Q: What does ML-r2SCAN+rVV10 give for RbScTe2 in R-3m?
A: The elastic stiffness constant C12 is 19 GPa.

Task: estimate the ML-r²SCAN result for YPO3 in P21/m.
Answer: elastic stiffness constant C12 77 GPa

Q: What does ML-r²SCAN give for Sr2Hf4MnInAg4Au2 in I4/mmm?
A: The elastic stiffness constant C12 is 60 GPa.

Q: What does ML-r²SCAN give for NiV4Zn3 in R-3m?
A: The elastic stiffness constant C12 is 98 GPa.